Properties predicted by machine learning for real and hypothetical materials.

formula, symmetry, theory, estimated E_g [eV]
Mg1 Se1, F-43m, ML-HSEsol, 3.60
Ba3 F1 Ga1 O4, I4/mcm, ML-HSE06, 5.48
In6 O7, P21/m, ML-HSE06 with spin-orbit coupling, 1.15
O8 Re3 U1, Pm-3m, ML-HSE06, 0.00
Bi1 Ca4 O22 Ta1 V6, P1, ML-HSE06, 1.84
SrSnP4O12, P-1, ML-HSE06, 5.42
BaCo2O2Cl2, P4/mbm, ML-HSE06, 3.93
As3 Ca4 Ni12 P1 Si1 Sn3, P4/mmm, ML-HSE06, 0.00
B1 Co2 P1 Se6, R3, ML-HSE06, 1.47
AlCTe, P63mc, ML-HSE06, 1.02
Cd6 O8 Pb1, Fm-3m, ML-HSE06, 1.09
O2 Po1 Se2 Zr1, P-1, ML-HSE06, 1.36